Machine-learning estimates, not calculations

Q: What does ML-r2SCAN+rVV10 give for Al(111) on Mo-ended Mo2B(001) (CuAl2 structure) (remark: this method has passed no lab check, and failed one on pairs that react)?
A: The work of separation is 4.16 J/m².

Q: What does ML-r2SCAN+rVV10 give for a film of CsCl-type PrHg(111) on cubic PbTe(110) (remark: this method failed a lab check: work of separation)?
A: The work of separation is 1.54 J/m².